{"formula": "La0.5Bi0.5InO3/Ba0.5Sr0.5Hf0.25Sn0.75O3 on LaAl0.75Sc0.25O3(001)", "xc": "an ML model of a dielectric-dependent hybrid + SOC", "remark": "this method failed a lab check", "electron barrier from the first layer into the second [eV]": -0.12}
{"formula": "K0.5Ag0.5NbO3/AgNbO3 on GdScO3(001)", "xc": "an ML model of a dielectric-dependent hybrid + SOC", "remark": "this method failed a lab check", "electron barrier from the first layer into the second [eV]": -0.04}
{"formula": "LaInO3/BiScO3 interface on SmScO3(001)", "xc": "an ML model of a dielectric-dependent hybrid + SOC", "remark": "this method failed a lab check", "electron barrier from the first layer into the second [eV]": -0.81}
{"formula": "β-(Al0.625Ga0.375)2O3/β-Al0.5In0.25Ga1.25O3 interface on β-Ga2S3(−201)", "xc": "an ML model of a dielectric-dependent hybrid + SOC", "remark": "this method failed a lab check", "electron barrier from the first layer into the second [eV]": -0.90}
{"formula": "β-(Al0.625Ga0.375)2O3/β-Al0.75In0.25GaO3 interface on β-Al0.25Ga1.75O3(010)", "xc": "an ML model of a dielectric-dependent hybrid + SOC", "remark": "this method failed a lab check", "electron barrier from the first layer into the second [eV]": -0.81}
{"formula": "Ba0.5Sr0.5Hf0.5Ti0.5O3/SrSnO3 interface on PbHf0.25Ti0.75O3(001)", "xc": "an ML model of a dielectric-dependent hybrid + SOC", "remark": "this method failed a lab check", "electron barrier from the first layer into the second [eV]": -0.55}
{"formula": "β-(Al0.625Ga0.375)2O3/β-Ga2O3 interface on β-In0.25Ga1.75O3(−201)", "xc": "an ML model of a dielectric-dependent hybrid + SOC", "remark": "this method failed a lab check", "electron barrier from the first layer into the second [eV]": -1.01}
{"formula": "β-(In0.25Ga0.75)2O3/β-Ga2O3 interface on β-AlIn0.25Ga0.75O3(010)", "xc": "an ML model of a dielectric-dependent hybrid + SOC", "remark": "this method failed a lab check", "electron barrier from the first layer into the second [eV]": 0.53}